Predictions of a model fitted to DFT (not simulated directly):

Calculations on WMg₂C₂N (space group P3̄m1, no. 164) with ML-revTPSS yield a predicted energy gap of 0.00 eV.
Calculations on bilayer SnAgP2Se6 with ML-r²SCAN+rVV10 (remark: this method failed a lab check) yield a work of separation W_sep of 0.273 J m⁻².
With ML-r²SCAN, we obtain for GaCo₈ (space group I4/mmm, no. 139) a shear modulus μ of 89 GPa.
Calculations on HfTe₂O₆ (space group P2₁/c, no. 14) with ML-r²SCAN yield a κL (avg., isotopically pure, 300 K, r2SCAN-BTE) of 1.46 W m-1 K-1.
With ML-HSE, we obtain for Ti₁₂Zr₄PbBa₁₅O₄₈ (space group R3m, no. 160) an enthalpy of formation of -3.23 eV atom⁻¹.
With ML-r²SCAN, we obtain for Ag and Rh on each other's sites in Rh5Ag3 (space group Cmmm) (charge: 0) a formation energy of a close antisite pair of -0.17 eV.
Calculations on the (001) Zr₄WC₄ surface (space group I4/m, no. 87) with ML-r²SCAN yield an E_vac − EF of 3.62 eV.
With ML-r²SCAN+rVV10, we obtain for PoCl (space group C2/m, no. 12) an average electron effective mass of 0.244 m_e.
With ML-r²SCAN, we obtain for Ti₂Ag₆Te₃Ru₂O₂₀ (space group Amm2, no. 38) a predicted energy gap of 0.22 eV.
With ML-r²SCAN, we obtain for Ti₃Cu₄O₁₄ (space group C2/c, no. 15) a hole effective mass of 3.6 m_e.
Calculations on a NaF(100)/SiS₂(010) heterostructure with ML-r²SCAN+rVV10 with HSE06 band edges yield a ΔEv (film relative to the substrate) of -1.55 eV.
Calculations on RuSnBaO₅ (space group Pbam, no. 55) with ML-r²SCAN yield an ε∞ of 5.82.
Calculations on the (011̄2) Zn₃FeMg₂ surface (space group R3̄m, no. 166) with ML-r²SCAN yield a surface formation energy of 1.31 J m⁻².
With ML-HSE, we obtain for GaCdCu₂SeS₃ (space group Pmn2₁, no. 31) a predicted energy gap of 0.00 eV.
Calculations on amorphous Te₆₅Se₂₉As₆ with ML-r²SCAN (remark: a learned potential made the glass) yield a dielectric constant κ (static) of 29.0.
With ML-r²SCAN+rVV10, we obtain for an YN(100)/FeSe₂(101) junction (remark: this method failed a lab check) a W_sep of 0.75 J m⁻².